β-Al0.25In0.25Ga1.5O3/β-Al0.75In0.5Ga0.75O3 heterojunction, (001) orientation, at the in-plane lattice constant of β-Al0.5In0.25Ga1.25O3
functional: an ML model of a dielectric-dependent hybrid+SOC
remark: this method failed a lab check
CBO (β-Al0.75In0.5Ga0.75O3 − β-Al0.25In0.25Ga1.5O3): 0.06 eV